Approximate values from a learned model for real and hypothetical materials (not calculations).

Task: estimate the ML-r2SCAN result for La4Zn3As4PdO4 (P4/nmm).
Answer: F_vib including zero-point energy at 100 K 30.8 meV/atom

Task: estimate the ML-r²SCAN+rVV10 result for cubic TiTc(100) deposited on monoclinic NbSe3(10-1).
Answer: interfacial contact potential -0.74 eV